Surrogate-model predictions

| Formula | Functional | Remark | W_sep [J/m²] |
|---|---|---|---|
| Fe(110) (Im3̄m) on a ThIr₅(0001) (P6/mmm) substrate | ML-estimated r2SCAN+rVV10 | - | 5.06 |
| P-3m1 TiTe2(0001) on I4/mcm W2B(101) | ML-estimated r2SCAN+rVV10 | - | 1.62 |
| YSi₂(001) (I4₁/amd) on a Sc₃InN(100) (Pm3̄m) substrate | ML-estimated r2SCAN+rVV10 | - | 2.45 |
| Zn₂V₂O₇(110) (C2/m) on a Sr₂NBr(0001) (R3̄m) substrate | ML-estimated r2SCAN+rVV10 | - | 0.33 |
| YCu₅(101̄0) (P6/mmm) on a ThO₂(111) (Fm3̄m) substrate | ML-estimated r2SCAN+rVV10 | this method failed a lab check: work of separation | 1.16 |
| TmIn₃(110) (Pm3̄m) on a ZrGe₂(010) (Cmcm) substrate | ML-estimated r2SCAN+rVV10 | - | 2.14 |
| MgCu₂(100) (Fd3̄m) on a ZrTe(101̄1) (P6̄m2) substrate | ML-estimated r2SCAN+rVV10 | - | 2.14 |
| SiS₂(010) (Ibam) on a ZnIn₂Te₄(100) (I4̄) substrate | ML-estimated r2SCAN+rVV10 | - | 0.13 |
| P4/nmm TaMoN(001) on Immm Na2PtO2(001) | ML-estimated r2SCAN+rVV10 | this method failed a lab check: work of separation | 1.11 |
| BaPd(010) (Cmcm) on a SrMg₂Bi₂(101̄1) (P3̄m1) substrate | ML-estimated r2SCAN+rVV10 | this method failed a lab check: work of separation | 0.8 |
| Dy(101̄0) (P6₃/mmc) on an YAg(100) (Pm3̄m) substrate | ML-estimated r2SCAN+rVV10 | - | 2.3 |
| Pnma La2TiO5(001) on P-4m2 InGaP2(100) [zincblende (110)] | ML-estimated r2SCAN+rVV10 | - | 1.43 |
| Tl(0001) on a ZrSiO₄(101) (zircon structure) substrate | ML-estimated r2SCAN+rVV10 | this method failed a lab check: a work of adhesion's change between two substrates | 0.78 |
| TaB₂(101̄1) (P6/mmm) on a SrBiO₃(101̄) (P2₁/c) substrate | ML-estimated r2SCAN+rVV10 | this method failed a lab check: work of separation | 2.78 |
| P63/mmc Dy(10-10) on P6/mmm VB2(10-11) | ML-estimated r2SCAN+rVV10 | - | 3.4 |
| Ta(110) (Im3̄m) on an YPtSb(110) (F4̄3m) substrate | ML-estimated r2SCAN+rVV10 | this method failed a lab check: work of separation | 3.37 |
| Li₃As(101̄0) (P6₃/mmc) on a Mg₄Ta₂O₉(0001) (P3̄c1) substrate | ML-estimated r2SCAN+rVV10 | - | 1.04 |
| NbAs(001) (I4₁md) on a PbSe(100) (Fm3̄m) substrate | ML-estimated r2SCAN+rVV10 | this method failed a lab check: work of separation | 2.55 |
| W₂C(101) (Pbcn) on a Pt₃Te₄(0001) (R3̄m) substrate | ML-estimated r2SCAN+rVV10 | - | 2.27 |
| YP(100) (Fm3̄m) on a TiO₂(100) (P4₂/mnm) substrate | ML-estimated r2SCAN+rVV10 | this method failed a lab check: work of separation | 0.64 |
| Rh₂P(111) (Fm3̄m) on a TmIn₃(100) (Pm3̄m) substrate | ML-estimated r2SCAN+rVV10 | - | 2.77 |
| P6/mmm Li3N(10-10) on Cmcm Gd3NbO7(010) | ML-estimated r2SCAN+rVV10 | - | 1.44 |
| Fm-3m Pt(100) on I41/amd TiO2(112) | ML-estimated r2SCAN+rVV10 | this method failed a lab check: work of separation | 1.16 |
| Tc(0001) (P6₃/mmc) on a LaSb₅O₁₂(101̄4) (R3̄m) substrate | ML-estimated r2SCAN+rVV10 | this method failed a lab check: work of separation | 2.24 |
| ThRh₃(111) (Pm3̄m) on a Ba₅Nb₄O₁₅(0001) (P3̄m1) substrate | ML-estimated r2SCAN+rVV10 | this method failed a lab check: work of separation | 1.47 |
| RhTe(101̄0) (P6₃/mmc) on a Ga₂O₃(100) (C2/m) substrate | ML-estimated r2SCAN+rVV10 | this method failed a lab check: work of separation | 0.33 |
| Ni₃Sn₄(201̄) (C2/m) on a TiSe(101̄0) (P6₃/mmc) substrate | ML-estimated r2SCAN+rVV10 | - | 1.58 |
| SiC₂N₄(110) (Pn3̄m) on a GaP(110) (F4̄3m) substrate | ML-estimated r2SCAN+rVV10 | - | 0.33 |
| LaCu₂(101̄0) (P6/mmm) on a CsGeI₃(112̄0) (R3m) substrate | ML-estimated r2SCAN+rVV10 | this method failed a lab check: work of separation | 1.58 |
| Ca(111) on a TiB(210) (FeB structure) substrate | ML-estimated r2SCAN+rVV10 | this method has passed no lab check, and failed one on pairs that react | 2.13 |
| Zn(0001) (P6₃/mmc) on a PtSn₂(110) (Fm3̄m) substrate | ML-estimated r2SCAN+rVV10 | - | 1.16 |
| Cd(101̄0) (P6₃/mmc) on a NaI(100) (Fm3̄m) substrate | ML-estimated r2SCAN+rVV10 | this method failed a lab check: work of separation | 0.27 |